Predictions of a model fitted to DFT:

We ran ML-r²SCAN+U on W2Co2MnRu2Na2O11 in C2 and found that its shear modulus of elasticity is 52 GPa.